# Approximate values from a learned model for known or invented materials (not first-principles results)

formula	symmetry	system	theory	remark	result
WGeO₃(101̄1) slab	R3̄	from the bulk band edges	ML-r²SCAN+rVV10	-	ionization energy 5.04 eV
Ir2CoSb	I4/mmm	(112) surface	an ML model of the study of adsorption in HSE06 (starting from r²SCAN's structures)	-	adsorption energy of OH by HSE06 0.24 eV
Gd₇Mo₇O₃₀	R3̄	-	ML-HSE	-	predicted band gap 1.22 eV
Ge₃O	R3̄c	O interstitial migration, path: the easiest	ML-r²SCAN on a learned potential's paths	-	migration barrier 0.69 eV
HfGa₃–AlGaAs₂(001) interface	-	-	ML-r²SCAN with HSE06 band edges	this method failed a lab check	electron barrier 0.85 eV
La₂Lu₄Mn₃Te₁₂	Fddd	-	ML-r²SCAN and HSE06	-	electronic permittivity 8.2
AmNbO₄(111̄) slab	P2/c	from the bulk band edges	ML-HSE	-	ionization energy 6.91 eV
amorphous Al54Zn27Si19 oxide	-	-	ML-r²SCAN+rVV10	a learned potential made the glass	formation energy -2.79 eV/atom
amorphous Si79Lu21 oxide	-	-	ML-r²SCAN+rVV10	a learned potential made the glass	density 3.53 g/cm³
aluminum magnesium oxynitride glass (Al₀.₅₂Mg₀.₄₈O₀.₉₀₁N₀.₂₃₉)	-	-	ML-r²SCAN with HSE06's shift	a learned potential made the glass; this method failed a lab check	predicted Tauc gap 4.01 eV
LiNiSn4	I4/mcm	-	ML-GGA-PBEsol	-	formation energy -0.17 eV/atom
Ca2SrMgTa2O9	P63/mmc	(10-14) surface	ML-r²SCAN	-	ionization energy 5.72 eV